Values estimated by a neural network (not simulated directly)

At the ML-r2SCAN level, NdRh₃Ge₂ in Imma shows an imaginary dielectric function ε2 (interband only) at 1.25 eV of 32.
At the ML-r2SCAN level, In₅SnIr₆Pd₃Au₃ in I-4m2 shows an imaginary dielectric function ε2 (interband only) at 1.25 eV of 34.
According to ML-r2SCAN, Ta₂Al₆ZnNi₆Au in P4/mmm has an imaginary dielectric function ε2 (interband only) at 1.25 eV of 21.
According to ML-r2SCAN, Hf₁₂V₂Si₉Ir₁₆ in Ama2 has an imaginary dielectric function ε2 (interband only) at 1.25 eV of 24.
At the ML-r2SCAN+rVV10 level, K3Ag2PdCl9 in P-3m1 shows an imaginary dielectric function ε2 (interband only) at 1.25 eV of 8.
At the ML-r2SCAN level, LaRhMg₂ in Cmcm shows an imaginary dielectric function ε2 (interband only) at 1.25 eV of 22.
According to ML-r2SCAN, Ba₂PtMg₂ in C2/m has an imaginary dielectric function ε2 (interband only) at 1.25 eV of 21.
At the ML-r2SCAN level, Ca6Al10NiAu8 in Immm shows an imaginary dielectric function ε2 (interband only) at 1.25 eV of 25.
At the ML-r2SCAN level, Ba₅Sr₂Sn₃Ge₁₀Pd₅ in I4/mmm shows an imaginary dielectric function ε2 (interband only) at 1.25 eV of 20.
According to ML-r2SCAN, CaPtAgGe₂ in I-4m2 has an imaginary dielectric function ε2 (interband only) at 1.25 eV of 15.
At the ML-r2SCAN level, Co₂Al₄As₃ in Amm2 shows an imaginary dielectric function ε2 (interband only) at 1.25 eV of 15.
At the ML-r2SCAN level, La₂Ru₂Ga in C2/c shows an imaginary dielectric function ε2 (interband only) at 1.25 eV of 31.
According to ML-r2SCAN, Sr2Mg3Cu2Pd in Cm has an imaginary dielectric function ε2 (interband only) at 1.25 eV of 20.
At the ML-r2SCAN level, Hf₄Mn₃Au in P4mm shows an imaginary dielectric function ε2 (interband only) at 1.25 eV of 30.
At the ML-r2SCAN+rVV10 level, Nb₂MoTe₆ in C2/m shows an imaginary dielectric function ε2 (interband only) at 1.25 eV of 11.
At the ML-r2SCAN level, SnPt2Pd2 in I4/mmm shows an imaginary dielectric function ε2 (interband only) at 1.25 eV of 34.
At the ML-r2SCAN level, SrMg₂Hg₂ in I4/mmm shows an imaginary dielectric function ε2 (interband only) at 1.25 eV of 19.
According to ML-r2SCAN, Hf₄ZnIn₅Pd₅Au in P31m has an imaginary dielectric function ε2 (interband only) at 1.25 eV of 21.
According to ML-r2SCAN, Y₃NiRh₂Ag₃ in P-62m has an imaginary dielectric function ε2 (interband only) at 1.25 eV of 29.
According to ML-r2SCAN, LaPt4Al3 in P4/mmm has an imaginary dielectric function ε2 (interband only) at 1.25 eV of 32.
According to ML-r2SCAN, Pd₁₂Zn₃Ag in P3m1 has an imaginary dielectric function ε2 (interband only) at 1.25 eV of 27.
At the ML-r2SCAN level, MgZr₄O₂P in P6mm shows an imaginary dielectric function ε2 (interband only) at 1.25 eV of 24.
At the ML-r2SCAN level, Nb4Sn2Mo6Pd9 in Pbcn shows an imaginary dielectric function ε2 (interband only) at 1.25 eV of 45.
At the ML-r2SCAN level, BaLaPb₄ in I-4m2 shows an imaginary dielectric function ε2 (interband only) at 1.25 eV of 29.
According to ML-r2SCAN, Ti₅V₄Ga in P4/mmm has an imaginary dielectric function ε2 (interband only) at 1.25 eV of 26.
At the ML-r2SCAN level, W3Al3Ir2 in Pmmm shows an imaginary dielectric function ε2 (interband only) at 1.25 eV of 28.
At the ML-r2SCAN level, La₆Zn₆SiGe₃As₂ in P3m1 shows an imaginary dielectric function ε2 (interband only) at 1.25 eV of 20.
According to ML-r2SCAN, U5W3 in Cmmm has an imaginary dielectric function ε2 (interband only) at 1.25 eV of 52.
At the ML-r2SCAN level, CaRuPd₂Ga₄ in P3m1 shows an imaginary dielectric function ε2 (interband only) at 1.25 eV of 24.
At the ML-r2SCAN level, Sc₂SiSe in I4₁/amd shows an imaginary dielectric function ε2 (interband only) at 1.25 eV of 17.
At the ML-r2SCAN level, Ru₂InSi in P4/mmm shows an imaginary dielectric function ε2 (interband only) at 1.25 eV of 5.8.
According to ML-r2SCAN, BaSrMn4 in F-43m has an imaginary dielectric function ε2 (interband only) at 1.25 eV of 25.